# Output of a DFT surrogate for known or invented materials

K4P2O6·4H2O (space group #14) | ML-HSE | predicted band gap: 6.29 eV
Cu1 Mn1 Se2 Tl1(103) surface (space group #119) | ML-r²SCAN | ionization potential: 4.60 eV
NaZn2GaTe4 (space group I-4), Ga and Zn on each other's sites, charge: 0 | ML-r²SCAN | total energy change on exchanging the positions of two nearby atoms: 0.24 eV
ZnV2O6(001) (C2/m)/Ge(111) (Fd-3m) interface | ML-r2SCAN+rVV10 with HSE06 band edges | VBO (ZnV2O6 relative to Ge): -2.90 eV
Ga in Ir at 600 K | ML-r²SCAN | ΔG_seg (bulk → GB): -0.43 eV
Pb3Y on amorphous Al2O3 | ML-r²SCAN (remark: a learned potential made the glass) | work of separation with slabs frozen at the interface geometry: 0.89 J m⁻²
Na6V3P34 (space group Cc) | ML-r²SCAN | hole mass: 7.5 m₀
KCuTe (space group P63/mmc), (10-10) surface | ML-r²SCAN | S adsorption energy (r2SCAN): -0.21 eV
PbSc3O5 (space group Cmcm), (132) surface | ML-r²SCAN | workfunction: 3.10 eV
Fe3Al8 (space group C2/c), (201) surface | ML-r2SCAN+rVV10 | workfunction: 4.28 eV
ML SnSe in contact with ZrSiS | ML-r2SCAN+rVV10 | unrelaxed interfacial cleavage energy: 0.39 J m⁻²
ML ZrS3 in contact with Ru(10-11) | ML-r2SCAN+rVV10 with HSE06 band edges (remark: this method failed a lab check) | n-type Schottky barrier: 0.12 eV
As4 Ca1 Cd2 (space group #62) | ML-r²SCAN (remark: without LO-TO splitting) | highest Γ-point phonon frequency: 256 cm⁻¹
HfIrCu (space group Cmcm), (130) surface | ML-r²SCAN | workfunction: 4.17 eV
Cu6 Ge3 S6 Se9 Y2 Zn3 (space group #161), S-on-Se antisite defect, in the growth that favours it most | ML-r2SCAN with HSE06 band edges (remark: further charges may be stable) | E_form (EF at midgap): -0.04 eV
Al2 Cu4 Ga1 Ni2 Y3 (space group #225) | ML-r2SCAN+rVV10 | incompressibility: 107 GPa
crystalline W3Pt in contact with amorphous Al2O3 | ML-r²SCAN (remark: a learned potential made the glass) | work of separation with slabs frozen at the interface geometry: 2.54 J m⁻²
Zn0.3125Cd0.6875Te/In0.6875Ga0.3125As0.5P0.5 on In0.54Al0.46As(001) | ML-HSE06 with spin–orbit coupling (remark: this method failed a lab check) | VBO (Zn0.3125Cd0.6875Te relative to In0.6875Ga0.3125As0.5P0.5): 0.45 eV
K2NdP2S7 (space group P21/c), neutral Nd vacancy, Nd-rich | ML-r2SCAN+rVV10 | defect formation energy: 8.82 eV
GaN(10-10) with a MoNi4 overlayer | ML-r2SCAN with HSE06 band edges (remark: this method failed a lab check) | n-type Schottky barrier: 1.12 eV
monolayer BiOI on RuAl(110) | ML-r2SCAN+rVV10 | unrelaxed interfacial cleavage energy: 0.70 J m⁻²
amorphous Si78La18Ti4 oxynitride with 23% N | ML-r²SCAN (remark: a learned potential made the glass) | energy of formation: -2.59 eV atom⁻¹
H5 O14 P4 Rb3(100) surface (space group #15) | ML-r²SCAN | surface energy σ: 0.22 J m⁻²
Fe3 Ga2 Ni4 Sb2 (space group #71) | ML-r²SCAN | G: 53 GPa